Calculated results with some random noise added

Migration of interstitial cobalt in SiC (space group P63mc) (4H, charge 0, unpaired electrons: 1) was studied in approximate r2SCAN, where its long-range migration barrier (within the (0 0 1) plane) equals 1.97 eV.
Within approximate HSE06, Ti on Hf's site next to a vacancy of O in HfO2 (space group Pca21) is found to have a charge-neutral pair binding energy of 0.47 eV.
Within approximate r2SCAN, the Zr_Al–V_Al complex [-2] in Al2O3 (θ-phase) is found to have a diffusion barrier (along [0 1 0]) of 2.61 eV.